According to ML-r2SCAN with HSE06 band edges, F on O's site in GeSi2O6 in C2/c (remark: further charges may be stable) has an ε(0/+) − E_v of 3.94 eV.
According to ML-r2SCAN meta-GGA, La2Ir3Pb5 in No. 72 has a shear modulus of 24.9 GPa.
At the ML-r2SCAN meta-GGA level, a neutral Fr vacancy in FrAl5S8 in C2/m (Fr-rich) shows a formation energy E_f of 3.86 eV.
At the ML-r2SCAN meta-GGA level, La2Ti3Mn3N9 in P-1 shows a directionally averaged lattice thermal conductivity κ_l at 300 K for a monoisotopic composition (Peierls–Boltzmann equation, r2SCAN) of 4.5 W/m·K.
According to ML-r2SCAN meta-GGA, MgSb6O12 in No. 146 has a predicted VBM–CBM gap of 2.91 eV.
According to ML-r2SCAN meta-GGA, a-Zr0.77Al0.15Hf0.08O1.925 (remark: a learned potential made the glass) has a static relative permittivity ε_r of 21.5.
At the ML-r2SCAN+rVV10 level, SiAgH2I4Br4 in No. 6 shows an average electron effective mass of 1.69 mₑ.
At the ML-r2SCAN+rVV10 level, amorphous As21Ge27Ag52 (remark: a learned potential made the glass) shows a Young modulus of 50.2 GPa.
At the ML-r2SCAN+rVV10 level, tristrontium diarsenide (Sr3As2) in No. 167 shows a m_h* of 1.64 mₑ.
At the ML-r2SCAN+rVV10 level, Cd12Se2S9O in No. 59 shows a heat of formation of -0.76 eV atom⁻¹.
According to ML-HSE06 hybrid DFT, Sr3GaP3 in No. 64 has a predicted VBM–CBM gap of 1.44 eV.
At the ML-r2SCAN+rVV10 with HSE06 band edges level, interstitial La in LaScTe3 in Cmcm (in the growth that favours it most) (remark: further charges may be stable) shows a defect formation enthalpy with the Fermi energy at midgap of 2.58 eV.
According to ML-HSE06 hybrid DFT, EuMg2OsH8 in No. 164 has a predicted VBM–CBM gap of 2.04 eV.
At the ML-r2SCAN meta-GGA level, Bi2Ni21B6 in No. 166 shows a predicted VBM–CBM gap of 0.00 eV.
According to ML-r2SCAN meta-GGA, the (10-10) surface plane of hafnium(IV) oxide (HfO2) in No. 154 has an E_vac − E_VBM of 7.40 eV.
At the ML-r2SCAN+rVV10 level, the interface between Cu(001) and TiO2-ended cubic perovskite-structured BaTiO3(001) (remark: this method failed a lab check) shows an ideal work of separation of 1.39 J/m^2.
According to ML-r2SCAN meta-GGA, the IrTe2/AlP(001) interface has an interfacial energy γ of 0.76 J/m^2.
At the ML-r2SCAN meta-GGA level, BePd2Se2 in Ibam shows an unscreened plasma frequency of 3.07 eV.
At the ML-r2SCAN+rVV10 level, CsNaTlSb in No. 160 shows a heat of formation of -0.42 eV atom⁻¹.
According to ML-GGA-PBEsol, Sc6CSe5 in No. 12 has a bulk modulus B_0 of 92 GPa.
At the ML-r2SCAN meta-GGA level, RuNb2O6 in No. 150 (remark: without LO-TO splitting) shows a highest phonon wavenumber at q = 0 (without LO–TO splitting) of 791 cm⁻¹.
At the ML-r2SCAN+rVV10 level, a-SiHfOxNy (Si:Hf = 94:6, O:N = 55:45) (remark: a learned potential made the glass) shows an energy of formation ΔE_f of -2.04 eV atom⁻¹.
At the ML-HSE06 hybrid DFT level, an Al atom occupying a Mg lattice site (AlMg) in BaMgBiF in No. 129 (remark: further charges may be stable) shows an ε(0/+) − E_v of 1.46 eV.
At the ML-r2SCAN+U+rVV10 level, the (001) Te2Mo3O15 surface in No. 4 shows an E_vac − E_VBM of 8.86 eV.
According to ML-r2SCAN meta-GGA, a neutral Se vacancy in Mg2GeSe4 in Pnma (Se-rich) has a formation energy E_f of 1.74 eV.
According to ML-r2SCAN+rVV10, the interface between V(110) and antifluorite-structured Na2O(110) (remark: this method failed a lab check) has an ideal work of separation of 2.10 J/m^2.
According to ML-r2SCAN meta-GGA, La2MnCu3Sn4 in No. 115 has a heat of formation of -0.49 eV atom⁻¹.
At the ML-r2SCAN meta-GGA level, Hf6Zn5Pt3Rh10 in No. 107 shows an unscreened plasma frequency of 3.07 eV.
At the ML-r2SCAN+rVV10 level, C10H8Pt2N8 in No. 14 shows a m_h* of 2.33 mₑ.
At the ML-r2SCAN+rVV10 with HSE06 band edges level, Fm-3m SrSe(100) on R-3m RbLaS2(10-14) shows a hole barrier from the film into the substrate of 0.56 eV.
According to ML-r2SCAN with HSE06 band edges, the InBi/6H-SiC(000-1) interface (remark: this method failed a lab check) has an electron injection barrier of 2.35 eV.
According to ML-r2SCAN+rVV10, Im-3m Ta(110) on I41/amd CaCrO4(101) (remark: this method failed a lab check) has an ideal work of separation of 3.09 J/m^2.